compound; symmetry; functional; result
Sr2RuTiO6; P-1; ML-r2SCAN+U; widest phonon gap 79 cm-1
CaZrPt2; P4/mmm; ML-r²SCAN; permittivity at 633 nm (ε1) -5.1